U8VMo2Tc (Imm2, No. 44) by ML-r²SCAN+rVV10 → plasma frequency 2.7 eV
La4YCuSi4I4 (P-3m1, No. 164) by ML-r²SCAN+rVV10 → plasma frequency 1.9 eV
SnIrPtSi (F-43m, No. 216) by ML-DFT-r2SCAN → plasma frequency 5.8 eV
NiAuTe4 (P2/m, No. 10) by ML-r²SCAN+rVV10 → plasma frequency 4.0 eV
Zr2SnSi3 (C222_1, No. 20) by ML-DFT-r2SCAN → plasma frequency 4.8 eV
TaPd12Zr3 (P4/mmm, No. 123) by ML-DFT-r2SCAN → plasma frequency 2.5 eV
Hf3CuZn12 (P4/mmm, No. 123) by ML-DFT-r2SCAN → plasma frequency 4.8 eV
Sr2PtSi3 (P6/mmm, No. 191) by ML-DFT-r2SCAN → plasma frequency 3.2 eV
Nb2Ir3 (Immm) by ML-DFT-r2SCAN → plasma frequency 5.9 eV
AlZn3Cu3Si2Pd3 (P1, No. 1) by ML-DFT-r2SCAN → plasma frequency 5.3 eV
Y2Sc3FeSi11 (P-3m1) by ML-DFT-r2SCAN → plasma frequency 2.8 eV
Ca2Mg3Cu3Ag4 (P2, No. 3) by ML-DFT-r2SCAN → plasma frequency 5.3 eV